Values estimated by a neural network (not simulated directly)

Formula & Functional & Interface energy [J/m²] \\
\hline
AlGaN$_2$(0001)/Hf$_2$Si interface & ML-r²SCAN & -0.63 \\
6H-SiC(0001)/Yb interface & ML-r²SCAN & 1.08 \\
K on β-Ga2O3(-201) & ML-r²SCAN & -1.27 \\
3C-SiC(100)/YSe interface & ML-r²SCAN & 1.61 \\
PtBi on H-terminated diamond(110) & ML-r²SCAN & -0.37 \\
Nb3Te on GaN(0001) & ML-r²SCAN & 0.65 \\
F-terminated diamond(100)/HfNi$_2$Si$_2$ interface & ML-r²SCAN & -2.22 \\
ZnO(000$\bar{1}$)/NbH$_2$ interface & ML-r²SCAN & -1.47 \\
AlGaSb$_2$(110)/PdSn$_3$ interface & ML-r²SCAN & 0.45 \\
AlGaN$_2$(0001)/Fe interface & ML-r²SCAN & 3.91 \\
BeTe(001)/ReSi interface & ML-r²SCAN & 1.80 \\
TaSi2 on ZnO(10-10) & ML-r²SCAN & 1.26 \\
GaN(0001)/TaCr$_2$ interface & ML-r²SCAN & 1.15 \\
InP(100)/NbSn$_2$ interface & ML-r²SCAN & 0.75 \\
ZnSe(001)/LaB$_6$ interface & ML-r²SCAN & 0.48 \\
Sc5Si3 on CdSe(0001) & ML-r²SCAN & -1.22 \\
MoP on 6H-SiC(000-1) & ML-r²SCAN & 1.64 \\
O-terminated diamond(110)/Zr$_5$Te$_4$ interface & ML-r²SCAN & -3.30 \\
Ga$_2$AsP(110)/V$_3$Pt interface & ML-r²SCAN & 0.92 \\
diamond(100)/RhPb$_2$ interface & ML-r²SCAN & 4.51 \\
VCoSi on GaAs(110) & ML-r²SCAN & 1.81 \\
MoRh3 on In2AsP(001) & ML-r²SCAN & 0.33 \\
ScCo on AlSb(110) & ML-r²SCAN & 0.26 \\
AlN(10$\bar{1}$0)/Sc$_3$Si$_5$ interface & ML-r²SCAN & 1.39 \\